Output of a DFT surrogate for possibly hypothetical materials (not simulated directly)

## CaMg2N2 (0001)/AlAs (100) stack
ML-r²SCAN+rVV10 with HSE06 band edges results
band offset VBM(CaMg2N2) − VBM(AlAs): -0.40 eV

## NiAl3Si2(110) surface (Pbcn)
an ML model of the study of adsorption in HSE06+D4 (starting from r²SCAN's structures) results
HSE06-D4 adsorption energy of OH: -1.67 eV